Surrogate-model predictions

- Al(001) on Nb2O5(111) (B-type pentoxide structure): estimated r2SCAN+rVV10 (remark: this method failed a lab check: a work of adhesion's change between two substrates) work of separation 1.37 J/m²
- tetragonal Ba2Nb5O9 (001) deposited on cubic PmPo (100): estimated r2SCAN+rVV10 work of separation 1.19 J/m²
- rhombohedral LiPb (01-12) deposited on orthorhombic HfSi (210): estimated r2SCAN+rVV10 work of separation 1.4 J/m²
- Pnma K2SO4(001) on Pnma SrTa2O6(100): estimated r2SCAN+rVV10 work of separation 0.84 J/m²
- Li (110)/Re-terminated ReB2 (0001) (rhenium diboride type): estimated r2SCAN+rVV10 (remark: this method has passed no lab check, and failed one on pairs that react) work of separation 2.29 J/m²
- hexagonal Zr (10-11) deposited on cubic InAs (100): estimated r2SCAN+rVV10 (remark: this method failed a lab check: work of separation) work of separation 2.96 J/m²
- trigonal BaMg2Bi2 (0001) deposited on orthorhombic PbO (100): estimated r2SCAN+rVV10 work of separation 0.36 J/m²
- hexagonal Mg (10-11) deposited on trigonal Si3N4 (10-10): estimated r2SCAN+rVV10 (remark: this method failed a lab check: work of separation) work of separation 2.02 J/m²
- hexagonal Be (10-11) deposited on rock-salt KH (100): estimated r2SCAN+rVV10 (remark: this method failed a lab check: work of separation) work of separation 0.51 J/m²
- L10 NbIr (101) deposited on orthorhombic PtF4 (100): estimated r2SCAN+rVV10 (remark: this method failed a lab check: work of separation) work of separation 4.18 J/m²
- Pnnm Bi2O2S(011) on P63mc ZnS(10-10): estimated r2SCAN+rVV10 work of separation 0.68 J/m²
- I4/m Hf5Te4(110) on F-43m LuNiSb(110): estimated r2SCAN+rVV10 (remark: this method failed a lab check: work of separation) work of separation 1.36 J/m²
- I41/amd ScPO4(100) on I41/a CaMoO4(112): estimated r2SCAN+rVV10 work of separation 0.62 J/m²
- P63/mmc Pt2B(10-10) on I-42d AgAlSe2(103): estimated r2SCAN+rVV10 (remark: this method failed a lab check: work of separation) work of separation 1.5 J/m²
- orthorhombic Fe3Al2Si4 (001) deposited on orthorhombic TcP3 (100): estimated r2SCAN+rVV10 (remark: this method failed a lab check: work of separation) work of separation 2.91 J/m²
- B2 TiTc (110) deposited on GaSe (0001) (P6_3/mmc): estimated r2SCAN+rVV10 (remark: this method failed a lab check: work of separation) work of separation 1.13 J/m²
- cubic YH2 (110) deposited on γ-AgI (110): estimated r2SCAN+rVV10 (remark: this method failed a lab check: work of separation) work of separation 1.18 J/m²
- tetragonal ZrSiS (001) deposited on Chevrel-phase Mo3Te4 (10-11): estimated r2SCAN+rVV10 work of separation 0.53 J/m²
- hexagonal AuSn (10-11) deposited on cubic AuZn (100): estimated r2SCAN+rVV10 work of separation 2.1 J/m²
- P-31m Ta2N(10-10) on Pnma PtSi(100): estimated r2SCAN+rVV10 work of separation 3.6 J/m²
- trigonal Nd2O2Se (0001) deposited on rhombohedral InF3 (0001): estimated r2SCAN+rVV10 work of separation 1.05 J/m²
- B2 TbMg (110) deposited on fluorite-type PtIn2 (111): estimated r2SCAN+rVV10 work of separation 1.97 J/m²
- bcc W (110) deposited on cubic RbCl (100): estimated r2SCAN+rVV10 (remark: this method failed a lab check: work of separation) work of separation 0.33 J/m²
- hexagonal MoTe2 (0001) deposited on hexagonal InN (11-20): estimated r2SCAN+rVV10 work of separation 0.47 J/m²